{"compound": "Au42 Cu5 Hf7 Si14 Sn4", "space_group": "Cmm2", "method": "ML-DFT-r2SCAN", "modulus of rigidity (G) [GPa]": 36.1}
{"compound": "hexagonal Si3N4(10-10)/tetragonal BAsO4(100)", "method": "ML-r2SCAN+rVV10 with HSE06 band edges", "ΔEv (Si3N4 relative to BAsO4) [eV]": 3.06}
{"compound": "Ag2 K1 S1 Te1 Tl1 (001)", "space_group": "Pnma", "system": "from the bulk band edges", "method": "ML-DFT-HSE06", "E_vac − E_VBM [eV]": 4.06}
{"compound": "a-In0.6Si0.4O1.7/Si", "method": "ML-r2SCAN with hybrid band edges", "remark": "a learned potential made the glass; this method failed a lab check", "ΔEc (In0.6Si0.4O1.7 relative to Si) [eV]": -0.38}
{"compound": "cubic LaP(100) on a cubic BaTe(100) substrate, fit 2", "method": "ML-r2SCAN+rVV10", "remark": "this method failed a lab check", "work of separation W_sep [J/m2]": 0.56}
{"compound": "Cu1 Ga1 Mn1 S3", "space_group": "I-42d", "system": "Mn diffusion via vacancies, ion charge: 2, path: the easiest", "method": "ML-HSE06 on a learned potential's paths", "migration barrier [eV]": 0.84}
{"compound": "Rb2PbMgCl6", "space_group": "Fm-3m", "method": "ML-r2SCAN+rVV10", "me* [m0]": 0.60}
{"compound": "In1 Y2", "space_group": "P21212", "method": "ML-DFT-r2SCAN", "ΔEf [eV/atom]": -0.48}
{"compound": "O1 Ti4 (100)", "space_group": "Cmce", "method": "ML-DFT-r2SCAN", "surface energy [J/m2]": 2.12}
{"compound": "tetragonal MnIr(110)/cubic BaSnO3(100) interface", "method": "ML-r2SCAN+rVV10 with HSE06 band edges", "remark": "this method failed a lab check", "electron Schottky barrier [eV]": -0.29}
{"compound": "Ag1 Hf2 N2 Zr4 (100)", "space_group": "I-4m2", "method": "an ML model of the study of adsorption in HSE06+D4 (starting from r2SCAN's structures)", "energy change on oxygen adsorption using the HSE06 hybrid functional with Grimme's D4 dispersion [eV]": -3.56}
{"compound": "YSi2", "space_group": "Cmcm", "system": "Y and Si on each other's sites, charge: 0", "method": "ML-DFT-r2SCAN", "energy cost of swapping two nearby atoms [eV]": 3.48}
{"compound": "Co2FeAl", "space_group": "P4/mmm", "system": "(110) surface", "method": "ML-DFT-r2SCAN", "workfunction [eV]": 4.82}
{"compound": "Bi6TeO12", "space_group": "R-3", "method": "ML-DFT-r2SCAN", "ε_elec from r2SCAN": 5.41}
{"compound": "Ca5Sb3 on AlGaN2(0001)", "method": "ML-DFT-r2SCAN", "areal energy density of the interface [J/m2]": 1.13}
{"compound": "RhCd", "space_group": "Pm-3m", "system": "(110) surface", "method": "ML-DFT-r2SCAN", "workfunction [eV]": 4.61}